formula  symmetry  case  method  remark  result
Cu4AgTeO7  Pmm2  -  ML-r2SCAN  -  estimated band-gap energy 0.00 eV
RbK5I6  C2/m  -  ML-r2SCAN+rVV10  -  CBM effective mass 0.34 m₀
Mg4MnV3(BiO4)4(OH)F3  P1  -  ML-r2SCAN+U  -  formation energy per atom -2.37 eV per atom
HfBe2MoC3  P63mc  -  ML-r2SCAN  -  formation energy per atom -0.42 eV per atom
Co2TiO4  Pnma  cobalt vacancy migration, ion charge: 2, path: the easiest  ML-HSE06 on a learned potential's paths  -  migration barrier 0.67 eV
KRbGePb3S12  C2/m  -  ML-r2SCAN and r2SCAN+rVV10  -  electronic dielectric constant 5.60
P-43m Cu3NbS4(110) on I-42d CuGaSe2(101)  -  -  ML-r2SCAN+rVV10  this method failed a lab check  work of separation (WoS) 0.74 J m⁻²
Sm2Mn2O3S2  I4/mmm  -  ML-r2SCAN  -  CBM effective mass 1.23 m₀
ScHg2InSe4(103) surface  I-4  -  ML-r2SCAN+rVV10  -  γ_surf 0.33 J m⁻²
Ta(110) on zircon-type YPO4(100)  -  -  ML-r2SCAN+rVV10 with HSE06 band edges  -  Schottky barrier to the conduction band 3.20 eV
Bi2(CO3)F4  Ama2  -  ML-r2SCANh  -  static relative permittivity 26.3
Ni3Tl2Se2  R-3c  -  ML-r2SCAN  -  shear modulus 20.4 GPa
ScMn3Ga2F16  Immm  -  ML-r2SCAN+U  -  bulk elastic modulus 81 GPa
AlxGa1−xAs (x = 0.75)/AlAs1−xSbx (x = 0.1875) heterojunction, pseudomorphic on Al0.375Ga0.625As(001)  -  -  ML-HSE06 + SOC  this method failed a lab check  electron barrier from Al0.75Ga0.25As into AlAs0.8125Sb0.1875 -0.19 eV
HfSn(VO4)2  C2/m  -  ML-r2SCAN  -  hole effective mass 2.27 m₀
InF3  Cmcm  -  ML-r2SCAN  -  mean κ_lat at 300 K with no phonon–isotope scattering (r2SCAN phonon BTE) 3.19 W/m·K